Within an ML model of a dielectric-dependent hybrid+SOC, a β-Ga1.25Al0.75O3/β-Al1.25In0.25Ga0.5O3 heterostructure on β-Al1.25In0.25Ga0.5O3(−201) (remark: this method failed a lab check) is found to have an electron barrier from the first layer into the second of 0.18 eV.

Within ML-DFT (r2SCAN), a SrGeOS2(1 1 2) slab [P2_12_12_1] (from the bulk band edges) is found to have an ionization potential of 6.56 eV.

Within ML-DFT (r2SCAN), La7Al2Pd4Au14 [P6_3/mmc] is found to have a shear modulus of 30.0 GPa.

TaIr5Al4 [Pm] was studied in ML-DFT (r2SCAN), where its plasma frequency equals 4.73 eV.

Within ML-DFT (r2SCAN), Ca3Hf4Mg9As8Br12Cl4 [P4mm] is found to have a shear modulus of 18.2 GPa.

MgAlSb2 [Pbam] was studied in ML-DFT (r2SCAN), where its predicted band gap equals 0.08 eV.

the interface between a-Hf0.6In0.4O1.54N0.17 and SiGe was studied in ML-r2SCAN with hybrid band edges (remark: a learned potential made the glass; this method failed a lab check), where its electron barrier equals 0.52 eV.

a Ti2Ag2Pt(1 0 0) slab [P2/c] was studied in ML-DFT (r2SCAN), where its work function equals 4.09 eV.